| Crystal | Functional | Remark | Result |
|---|---|---|---|
| Ca0.5Ba0.5HfO3/PbSn0.75Hf0.25O3 (substrate: BaSnO3(001)) | an ML model of a dielectric-dependent hybrid with spin–orbit coupling | this method failed a lab check | ΔEv (first layer relative to the second layer) -0.9 eV |
| Pm-3m strontium titanate (100)/I-42d copper gallium diselenide (110) junction | ML-r2SCAN+rVV10 with HSE06 band edges | - | ΔEv (film relative to the substrate) -2.2 eV |